# ML estimates for materials that may not exist (not simulated directly)

ML-r²SCAN gives ZrGaAlSi (I-4m2, no. 119) a G of 72 GPa. ML-r2SCAN+rVV10 gives a titanium disilicide (111) (Fddd)/γ-AgI(110) stack, coincidence cell 2 (remark: this method failed a lab check) a work of separation W_sep of 0.6 J/m2.